Estimates, from a fitted model

For each compound: ML-estimated fundamental gap [eV]; ML-estimated incompressibility [GPa]; ML-estimated Debye temperature [K]
TiO1.97N0.03: 3.13, 205, 714
Sr3Cd0.32Zn0.68PtO6: 2.75, 129, 388
La2Ga0.33Sb0.81As0.19S5: 1.94, 52, 262
CsLa0.8Ga0.2SiSe4: 2.79, 21.0, 169
Fe(IO3)2: 2.31, 41.5, 261
Eu4I2.4Cl3.6O: 2.61, 37.2, 183
GaSbTe0.03: 0.70, 56, 266
BaGa2Si0.97Ge0.03S6: 3.70, 44.3, 286
Al0.86In3.14Sb3As: 0.51, 52, 225
Eu5Sn2P6: 0.65, 51, 249
CuFeSeF: 1.38, 67, 234
MgO0.75Se0.25: 5.26, 117, 644
P3Rh3W2O18: 2.03, 80, 387
Y0.03Sc0.97CoO3: 1.67, 219, 628
Al3Cd4CeO10: 3.61, 149, 421
K4Si5Hg6Se2S16: 2.77, 27.4, 188